formula	space group	case	method	result
amorphous Si78Y16Sc6 oxynitride with 30% N	-	-	an ML model of a learned potential	density 3.08 g cm⁻³
hexagonal Sn	P6<sub>3</sub>/mmc	zirconium dissolved at low concentration	ML-r2SCAN meta-GGA	solution energy relative to the elemental solute 0.99 eV
cubic SrRuNiH<sub>6</sub>	F-43m	(111) face	ML-r2SCAN meta-GGA	surface energy per unit area 0.59 J m⁻²
orthorhombic Ir<sub>2</sub>HfSi	Pnma	-	ML-r2SCAN meta-GGA	G 89 GPa